1. Ca6VGaSnN7(010) slab (P-1): ML-r²SCAN ionization potential 2.74 eV
2. RuGa deposited on β-Ga2O3 (001): ML-r²SCAN interfacial energy 1.42 J m-2